Estimated by a model fitted to DFT

compound & symmetry & case & theory & result \\
\hline
bixbyite In$_{2}$O$_{3}$ & - & V$_{O}$-mediated Br$_{O}$ diffusion, q = +1 & surrogate hybrid DFT (HSE06) & migration barrier 2.64 eV \\
monoclinic InGaZnO$_{4}$ & P2/m, monoclinic & F$_{i}$-Na$_{Ga}$ pair, an ordered alloy & surrogate hybrid DFT (HSE06) & binding energy (positive if they attract) (Na_Ga(0) + F_i(+1) → Na_Ga–F_i(+1)) 1.49 eV \\